MgGa2SiAs4 (No. 121), C_As defect, at the chemical potential limit most favorable to the defect; ML-r2SCAN with HSE06 band edges (remark: further charges may be stable); defect formation energy E^f for a mid-gap Fermi level: 2.17 eV
ThMg27B56 (No. 175); ML-r²SCAN; estimated energy band gap: 0.00 eV